# ML estimates for known or invented materials (not simulated directly)

ML-r2SCAN with HSE06 band edges run on HfRu on top of Si(001), with interfacial Sr (remark: this method failed a lab check) finished: n-type Schottky barrier height = 0.29 eV
ML-r²SCAN run on Ag2ZnSiSe2S2 (space group C2), at 300 K finished: phonon thermal conductivity of the isotopically pure crystal = 0.62 W/m-K